Estimates, from a fitted model

For each compound: ML-estimated atomic volume Ω [Å^3]; ML-estimated shear modulus [GPa]; ML-estimated modulus of elasticity [gigapascals]; ML-estimated thermal conductivity [W/mK]
EuRb$_{2}$GeSe$_{5}$ is 30.7 11 28 0.74
Si$_{2}$GeIr$_{2}$ is 14.86 78 200 11.3
GaK$_{9}$Se$_{6}$ is 33.3 9 22 1.04
C8H6F8PO is 11.20 4.0 10 1.78
Rb3Y2Br9 is 35.5 7.5 19 0.63
Co$_{12}$CeO$_{6}$ is 10.73 68 180 3.59
YbCsSe$_{3}$O$_{8}$ is 17.13 18 45 1.73
CuInK$_{2}$F$_{7}$ is 14.83 23 60 1.82